| compound | space group | system | functional | remark | result |
|---|---|---|---|---|---|
| ZrNi2Ga/AlGaAs2 (001) | - | - | ML-r²SCAN | - | specific interfacial energy 0.45 J/m2 |
| SbNi3 | #139 | - | ML-r2SCAN, quasi-harmonic to first order | - | average linear CTE at 300 K (r2SCAN) 13.6 ppm/K |
| Co2PtSi2 | P4/mbm | - | ML-r²SCAN | - | room-temperature resistivity 23.4 micro-ohm cm |
| SiO2 (101) [I-42d] covered by Ni3Sn4 (100) | - | - | ML-r2SCAN+rVV10 | this method failed a lab check | W_sep 1.91 J/m2 |
| SnNb2B3 | #140 | - | ML-r²SCAN | - | rigidity modulus 95 GPa |
| RbNa3H4 | #139 | - | ML-r2SCAN+rVV10 | - | effective mass of holes 1.48 mₑ |
| Bi2S3O10 | #15 | - | ML-r2SCANh | - | high-frequency dielectric constant ε∞ 3.46 |
| Ru2B3/O-terminated diamond (001) | - | - | ML-r²SCAN | - | specific interfacial energy -1.78 J/m2 |
| Y | #139 | dilute Au solute | ML-r²SCAN | - | enthalpy of dissolution of the solute from its elemental form -1.32 eV |
| UB2As4O12 | #212 | - | ML-r2SCAN+D4 | - | B0 25.0 GPa |
| Ca9Sb3N2 | #164 | - | ML-r2SCAN+rVV10 | - | predicted bandgap 0.00 eV |
| Rb2TeCl6 (110) deposited on BeO (10-10) | - | - | ML-r2SCAN+rVV10 with HSE06 band edges | - | VBM of the film relative to the substrate 0.98 eV |
| Au (001) on top of GaPO4 (01−12) | - | - | ML-r2SCAN+rVV10 with HSE06 band edges | - | n-type Schottky barrier 2.75 eV |
| Nb5Si3(310) | #140 | - | ML-r²SCAN | - | work function φ 4.05 eV |
| Hf3Cu2(001) | #12 | - | ML-RPBE | - | RPBE Ead(COOH) -2.00 eV |
| Rh2Pt3Ga | P-3m1 | - | ML-r²SCAN | without LO-TO splitting | highest Γ-point phonon frequency 228 cm-1 |